Machine-learning estimates, not calculations

| Formula | Method | Remark | Result |
|---|---|---|---|
| CsCl-type TbZn(100)/rhombohedral nickel carbide (11-23) interface | ML-predicted r²SCAN+rVV10 | - | work of separation per unit area 4.3 J m⁻² |
| tetragonal Ta3B2(110)/hexagonal ScAl3C3(0001) interface | ML-predicted r²SCAN+rVV10 | this method failed a lab check: work of separation | work of separation per unit area 2.83 J m⁻² |
| cubic LaPd3(111)/tetragonal FeNi(101) interface | ML-predicted r²SCAN+rVV10 | - | work of separation per unit area 2.86 J m⁻² |
| tetragonal titanium trialuminide (112)/orthorhombic AlInN2(010) [wurtzite (10-10)] interface | ML-predicted r²SCAN+rVV10 | this method failed a lab check: work of separation | work of separation per unit area 2.32 J m⁻² |
| tetragonal diiron boride (001)/cubic rubidium bromide (100) interface | ML-predicted r²SCAN+rVV10 | this method failed a lab check: work of separation | work of separation per unit area 0.13 J m⁻² |
| I4/mmm La2BiO2(103) on Pnma CaSc2O4(001) | ML-predicted r²SCAN+rVV10 | this method failed a lab check: work of separation | work of separation per unit area 1.29 J m⁻² |
| C15 YRh2(100)/monoclinic hafnium triselenide (101) interface | ML-predicted r²SCAN+rVV10 | this method failed a lab check: work of separation | work of separation per unit area 2.81 J m⁻² |
| Pm-3n V3Sb(110) on Pm-3m CsBr(110) | ML-predicted r²SCAN+rVV10 | this method failed a lab check: work of separation | work of separation per unit area 0.74 J m⁻² |
| tetragonal molybdenum dioxide (100)/rock-salt terbium arsenide (100) interface | ML-predicted r²SCAN+rVV10 | - | work of separation per unit area 1.09 J m⁻² |
| Pmmn Ag3Sn(001) on P-3m1 BaMg2Sb2(10-11) | ML-predicted r²SCAN+rVV10 | this method failed a lab check: work of separation | work of separation per unit area 0.8 J m⁻² |
| cubic lithium selenide (110)/cubic aluminum arsenide (110) interface | ML-predicted r²SCAN+rVV10 | - | work of separation per unit area 1.31 J m⁻² |
| cubic potassium magnesium fluoride (100)/cubic silver chloride (100) interface | ML-predicted r²SCAN+rVV10 | - | work of separation per unit area 0.69 J m⁻² |
| orthorhombic chromium sulfide bromide (001)/tetragonal Na2HgO2(001) interface | ML-predicted r²SCAN+rVV10 | - | work of separation per unit area 0.25 J m⁻² |
| Y(0001) on Sc2Si2O7(110) (thortveitite structure) | ML-predicted r²SCAN+rVV10 | this method failed a lab check: a work of adhesion's change between two substrates | interface separation energy 1.6 J m⁻² |
| hexagonal magnesium diboride (10-11)/fcc palladium(111) interface | ML-predicted r²SCAN+rVV10 | - | work of separation per unit area 3.81 J m⁻² |
| D03 triiron aluminide (100)/hexagonal vanadium diboride (10-12) interface | ML-predicted r²SCAN+rVV10 | - | work of separation per unit area 5.21 J m⁻² |
| hexagonal Ru7B3(11-20)/orthorhombic Ir2Si(010) interface | ML-predicted r²SCAN+rVV10 | - | work of separation per unit area 4.55 J m⁻² |
| CsCl-type LiTl(100)/titanium dioxide (112) [I41/amd] interface | ML-predicted r²SCAN+rVV10 | this method failed a lab check: work of separation | work of separation per unit area 1.43 J m⁻² |
| hexagonal palladium silicide (11-21)/cubic BaMoO3(111) interface | ML-predicted r²SCAN+rVV10 | - | work of separation per unit area 2.76 J m⁻² |
| D03 LaMg3(110)/cubic ytterbium(100) interface | ML-predicted r²SCAN+rVV10 | - | work of separation per unit area 1.64 J m⁻² |
| cubic nickel monoaluminide (110)/monoclinic SrBi2O4(100) interface | ML-predicted r²SCAN+rVV10 | this method failed a lab check: work of separation | work of separation per unit area 0.46 J m⁻² |
| tetragonal V3B2(110)/cubic magnesium selenide (100) interface | ML-predicted r²SCAN+rVV10 | this method failed a lab check: work of separation | work of separation per unit area 1.88 J m⁻² |
| cubic ZrIr3(111)/cubic Mo3Ge(110) interface | ML-predicted r²SCAN+rVV10 | - | work of separation per unit area 4.71 J m⁻² |
| cubic lithium sulfide (111)/rhombohedral Ba3Nb2O8(0001) interface | ML-predicted r²SCAN+rVV10 | - | work of separation per unit area 0.67 J m⁻² |